compound	method	conduction offset (film less substrate) [eV]
GaF$_3$ (01$\bar{1}$2)/CuScO$_2$ (10$\bar{1}$0) heterointerface	ML-r2SCAN+rVV10 with HSE06 band edges	-1.08